ML estimates for materials that may not exist (not simulated directly).

With an ML model of a dielectric-dependent hybrid+SOC, we obtain for the β-(AlₓGa₁₋ₓ)₂O₃ (x = 0.75)/β-(InₓGa₁₋ₓ)₂O₃ (x = 0.125) heterojunction on a (2̄01) β-AlIn₀.₅Ga₀.₅O₃ substrate (remark: this method failed a lab check) an electron barrier from β-Al₁.₅Ga₀.₅O₃ into β-In₀.₂₅Ga₁.₇₅O₃ of -1.18 eV.
Calculations on the β-AlGaO₃/β-Al₀.₇₅In₀.₅Ga₀.₇₅O₃ heterojunction on a (010) β-Al₀.₅Ga₁.₅O₃ substrate with an ML model of a dielectric-dependent hybrid+SOC (remark: this method failed a lab check) yield an electron barrier from β-AlGaO₃ into β-Al₀.₇₅In₀.₅Ga₀.₇₅O₃ of -1.24 eV.
Calculations on the BaGeO₃/NaNbO₃ heterojunction on a (001) SrTiO₃ substrate with an ML model of a dielectric-dependent hybrid+SOC (remark: this method failed a lab check) yield an electron barrier from BaGeO₃ into NaNbO₃ of 1.39 eV.
With an ML model of a dielectric-dependent hybrid+SOC, we obtain for the LaAlₓSc₁₋ₓO₃ (x = 0.25)/BaₓPb₁₋ₓSnO₃ (x = 0.5) heterojunction on a (001) Ba₀.₅Sr₀.₅TiO₃ substrate (remark: this method failed a lab check) an electron barrier from LaAl₀.₂₅Sc₀.₇₅O₃ into Ba₀.₅Pb₀.₅SnO₃ of -3.11 eV.
With an ML model of a dielectric-dependent hybrid+SOC, we obtain for the BaₓSr₁₋ₓHfO₃ (x = 0.5)/LaAlₓSc₁₋ₓO₃ (x = 0.25) heterojunction on a (001) PrScO₃ substrate (remark: this method failed a lab check) an electron barrier from Ba₀.₅Sr₀.₅HfO₃ into LaAl₀.₂₅Sc₀.₇₅O₃ of 0.75 eV.
Calculations on the La₀.₅Bi₀.₅Ga₀.₅Sc₀.₅O₃/PbHfO₃ heterojunction on a (001) KTaO₃ substrate with an ML model of a dielectric-dependent hybrid+SOC (remark: this method failed a lab check) yield an electron barrier from La₀.₅Bi₀.₅Ga₀.₅Sc₀.₅O₃ into PbHfO₃ of -0.88 eV.
With an ML model of a dielectric-dependent hybrid+SOC, we obtain for the LaInO₃/KTaₓNb₁₋ₓO₃ (x = 0.75) heterojunction on a (001) KSbO₃ substrate (remark: this method failed a lab check) an electron barrier from LaInO₃ into KTa₀.₇₅Nb₀.₂₅O₃ of -1.74 eV.
Calculations on the NaTaO₃/BaSnO₃ heterojunction on a (001) Ba₀.₅Pb₀.₅ZrO₃ substrate with an ML model of a dielectric-dependent hybrid+SOC (remark: this method failed a lab check) yield an electron barrier from NaTaO₃ into BaSnO₃ of -1.18 eV.
With an ML model of a dielectric-dependent hybrid+SOC, we obtain for the BaZrO₃/KTaO₃ heterojunction on a (001) CaTiO₃ substrate (remark: this method failed a lab check) an electron barrier from BaZrO₃ into KTaO₃ of -1.33 eV.
Calculations on LaScO3/Ca0.5Pb0.5HfO3 on PbTiO3(001) with an ML model of a dielectric-dependent hybrid+SOC (remark: this method failed a lab check) yield an electron barrier from LaScO₃ into Ca₀.₅Pb₀.₅HfO₃ of -0.87 eV.
Calculations on the NaTaₓNb₁₋ₓO₃ (x = 0.75)/SrSnO₃ heterojunction on a (001) KTaO₃ substrate with an ML model of a dielectric-dependent hybrid+SOC (remark: this method failed a lab check) yield an electron barrier from NaTa₀.₇₅Nb₀.₂₅O₃ into SrSnO₃ of 0.21 eV.
With an ML model of a dielectric-dependent hybrid+SOC, we obtain for the BiScO₃/PbTiO₃ heterojunction on a (001) PbTiO₃ substrate (remark: this method failed a lab check) an electron barrier from BiScO₃ into PbTiO₃ of -0.97 eV.
Calculations on the β-AlInₓGa₁₋ₓO₃ (x = 0.5)/β-(AlₓGa₁₋ₓ)₂O₃ (x = 0.375) heterojunction on a (010) β-Al₀.₇₅In₀.₅Ga₀.₇₅O₃ substrate with an ML model of a dielectric-dependent hybrid+SOC (remark: this method failed a lab check) yield an electron barrier from β-AlIn₀.₅Ga₀.₅O₃ into β-Al₀.₇₅Ga₁.₂₅O₃ of 0.61 eV.
Calculations on the interface of BiAlxSc1−xO3 (x = 0.5) with SrSnO3, strained to PbZr0.5Ti0.5O3 (001) with an ML model of a dielectric-dependent hybrid+SOC (remark: this method failed a lab check) yield an electron barrier from BiAl₀.₅Sc₀.₅O₃ into SrSnO₃ of -0.28 eV.
With an ML model of a dielectric-dependent hybrid+SOC, we obtain for the Ca₀.₅Pb₀.₅Zr₀.₂₅Ti₀.₇₅O₃/SrHfO₃ heterojunction on a (001) Ba₀.₅Pb₀.₅Hf₀.₅Ti₀.₅O₃ substrate (remark: this method failed a lab check) an electron barrier from Ca₀.₅Pb₀.₅Zr₀.₂₅Ti₀.₇₅O₃ into SrHfO₃ of 2.29 eV.
With an ML model of a dielectric-dependent hybrid+SOC, we obtain for the LaₓBi₁₋ₓScO₃ (x = 0.5)/NaNbₓSb₁₋ₓO₃ (x = 0.75) heterojunction on a (001) Ca₀.₅Pb₀.₅HfO₃ substrate (remark: this method failed a lab check) an electron barrier from La₀.₅Bi₀.₅ScO₃ into NaNb₀.₇₅Sb₀.₂₅O₃ of -1.26 eV.
With an ML model of a dielectric-dependent hybrid+SOC, we obtain for the Ba₀.₅Ca₀.₅Sn₀.₅Ti₀.₅O₃/SrₓPb₁₋ₓTiO₃ (x = 0.5) heterojunction on a (001) BaHf₀.₅Ti₀.₅O₃ substrate (remark: this method failed a lab check) an electron barrier from Ba₀.₅Ca₀.₅Sn₀.₅Ti₀.₅O₃ into Sr₀.₅Pb₀.₅TiO₃ of -0.93 eV.
Calculations on the SrSnO₃/LaAlₓIn₁₋ₓO₃ (x = 0.75) heterojunction on a (001) SrHfO₃ substrate with an ML model of a dielectric-dependent hybrid+SOC (remark: this method failed a lab check) yield an electron barrier from SrSnO₃ into LaAl₀.₇₅In₀.₂₅O₃ of 2.45 eV.
With an ML model of a dielectric-dependent hybrid+SOC, we obtain for K0.5Ag0.5TaO3/BiAlO3 on KTa0.5Sb0.5O3(001) (remark: this method failed a lab check) an electron barrier from K₀.₅Ag₀.₅TaO₃ into BiAlO₃ of -0.45 eV.
Calculations on the β-Al₀.₂₅In₀.₅Ga₁.₂₅O₃/β-AlₓIn₁₋ₓGaO₃ (x = 0.75) heterojunction on a (001) β-Al₀.₅In₀.₅GaO₃ substrate with an ML model of a dielectric-dependent hybrid+SOC (remark: this method failed a lab check) yield an electron barrier from β-Al₀.₂₅In₀.₅Ga₁.₂₅O₃ into β-Al₀.₇₅In₀.₂₅GaO₃ of 0.52 eV.
With an ML model of a dielectric-dependent hybrid+SOC, we obtain for the β-Al₁.₂₅In₀.₂₅Ga₀.₅O₃/β-(AlₓGa₁₋ₓ)₂O₃ (x = 0.75) heterojunction on a (2̄01) β-AlGaO₃ substrate (remark: this method failed a lab check) an electron barrier from β-Al₁.₂₅In₀.₂₅Ga₀.₅O₃ into β-Al₁.₅Ga₀.₅O₃ of 0.51 eV.
With an ML model of a dielectric-dependent hybrid+SOC, we obtain for the β-Ga₂O₃/β-(AlₓGa₁₋ₓ)₂O₃ (x = 0.625) heterojunction on a (001) β-AlGaO₃ substrate (remark: this method failed a lab check) an electron barrier from β-Ga₂O₃ into β-Al₁.₂₅Ga₀.₇₅O₃ of 1.21 eV.
With an ML model of a dielectric-dependent hybrid+SOC, we obtain for SrZrO3/LaGa0.25Sc0.75O3 on NdScO3(001) (remark: this method failed a lab check) an electron barrier from SrZrO₃ into LaGa₀.₂₅Sc₀.₇₅O₃ of 0.99 eV.
Calculations on the LaAlₓSc₁₋ₓO₃ (x = 0.75)/KTaO₃ heterojunction on a (001) CaHfO₃ substrate with an ML model of a dielectric-dependent hybrid+SOC (remark: this method failed a lab check) yield an electron barrier from LaAl₀.₇₅Sc₀.₂₅O₃ into KTaO₃ of -2.32 eV.
Calculations on the CaₓPb₁₋ₓTiO₃ (x = 0.5)/KTaO₃ heterojunction on a (001) LaAlO₃ substrate with an ML model of a dielectric-dependent hybrid+SOC (remark: this method failed a lab check) yield an electron barrier from Ca₀.₅Pb₀.₅TiO₃ into KTaO₃ of -0.05 eV.
With an ML model of a dielectric-dependent hybrid+SOC, we obtain for LaAl0.5In0.5O3/NaTaO3 on BaSnO3(001) (remark: this method failed a lab check) an electron barrier from LaAl₀.₅In₀.₅O₃ into NaTaO₃ of -2.02 eV.
With an ML model of a dielectric-dependent hybrid+SOC, we obtain for the KₓAg₁₋ₓTaO₃ (x = 0.5)/PbTiₓGe₁₋ₓO₃ (x = 0.75) heterojunction on a (001) NdGaO₃ substrate (remark: this method failed a lab check) an electron barrier from K₀.₅Ag₀.₅TaO₃ into PbTi₀.₇₅Ge₀.₂₅O₃ of -0.15 eV.
Calculations on the PbSnO₃/PbHfₓTi₁₋ₓO₃ (x = 0.5) heterojunction on a (001) K₀.₅Na₀.₅NbO₃ substrate with an ML model of a dielectric-dependent hybrid+SOC (remark: this method failed a lab check) yield an electron barrier from PbSnO₃ into PbHf₀.₅Ti₀.₅O₃ of 0.46 eV.
Calculations on the LaₓBi₁₋ₓInO₃ (x = 0.5)/LaYO₃ heterojunction on a (001) BaTiO₃ substrate with an ML model of a dielectric-dependent hybrid+SOC (remark: this method failed a lab check) yield an electron barrier from La₀.₅Bi₀.₅InO₃ into LaYO₃ of 2.12 eV.
Calculations on La0.5Bi0.5ScO3/NaSbO3 on SrTiO3(001) with an ML model of a dielectric-dependent hybrid+SOC (remark: this method failed a lab check) yield an electron barrier from La₀.₅Bi₀.₅ScO₃ into NaSbO₃ of -2.10 eV.
Calculations on the BaₓCa₁₋ₓZrO₃ (x = 0.5)/Y₀.₅Bi₀.₅Sc₀.₂₅Lu₀.₇₅O₃ heterojunction on a (001) Ba₀.₅Sr₀.₅HfO₃ substrate with an ML model of a dielectric-dependent hybrid+SOC (remark: this method failed a lab check) yield an electron barrier from Ba₀.₅Ca₀.₅ZrO₃ into Y₀.₅Bi₀.₅Sc₀.₂₅Lu₀.₇₅O₃ of 0.07 eV.
With an ML model of a dielectric-dependent hybrid+SOC, we obtain for the β-AlₓIn₁₋ₓGaO₃ (x = 0.75)/β-(AlₓGa₁₋ₓ)₂O₃ (x = 0.375) heterojunction on a (2̄01) β-Al₂O₃ substrate (remark: this method failed a lab check) an electron barrier from β-Al₀.₇₅In₀.₂₅GaO₃ into β-Al₀.₇₅Ga₁.₂₅O₃ of 0.16 eV.